Approximate values: calculated results with some random noise added.

We report the approximate r2SCAN+rVV10 W_sep for a cubic TaC(100)/rhombohedral CdCN2(11-20) junction (remark: this method failed a lab check: work of separation) as 1.13 J/m^2.
As for gallium-vacancy-assisted migration of gallium-site aluminum in β-gallium(III) oxide (C2/m, monoclinic, q = -3) (remark: r2SCAN's barrier changed by -0.31 eV from the smaller supercell to the larger, so it may not be converged in the cell's size), the upper limit of the migration energy within the (0 0 1) plane with approximate r2SCAN comes out at 2.39 eV.
Note that the approximate r2SCAN impurity energy at the interface relative to the Ge interior for Se in place of Ge or Si at the interface of Si0.5Ge0.5 on Ge(001) (0.78×10¹⁴ per cm²) (remark: the alloy is an ordered stand-in) is about -0.13 eV.
Approximate PBE0 puts the binding energy of the complex for Hf_Zr^0 + Y_Zr^+ → (Hf_Zr-Y_Zr)^+ (energy cost of separating the pair) for Hf on Zr's site next to Y on Zr's site in monoclinic ZrO2 (P21/c) (remark: the host may rearrange around Y_Zr(+1)) at -0.10 eV.
Applied to the interface of In0.9375Ga0.0625As0.625Sb0.375 with InAs (substrate: GaSb(001)) (remark: a layer has next to no gap), approximate HSE06+SOC gives the VBO (In0.9375Ga0.0625As0.625Sb0.375 − InAs) as 0.30 eV.
Within approximate r2SCAN, the lowest site segregation energy ΔE_seg for Pb in the Ir matrix (T = 750 K) comes to -1.58 eV.
If you need the energy of segregation per defect for a (10-12) grain boundary in Ru with C in hole 3 and S for its tight atom, approximate HSE06 (Ansatz, on a learned potential's structure, mesh ang: 24) gives about -0.77 eV.
Density functional theory with approximate r2SCAN puts the grain boundary segregation free energy for Te in the Al matrix (T = 450 K) at about -1.03 eV.
Property: impurity energy at the interface relative to the Si interior; system: Li as an interstitial at the interface of GaP on Si(001) (1.69×10¹⁴ per cm²); approximate r2SCAN value: 0.1 eV.
Turning to GaSb/Al0.9375Ga0.0625As0.25Sb0.75 on GaSb(001), the approximate HSE06+SOC CBO (Al0.9375Ga0.0625As0.25Sb0.75 − GaSb) amounts to 0.43 eV.
